Q: What does ML-HSE06 on a learned potential's paths give for vacancy-mediated Zn self-diffusion in zinc silicon nitride (Pna2_1) (ion charge: 2, path: the easiest)?
A: The activation barrier for hopping is 0.8 eV.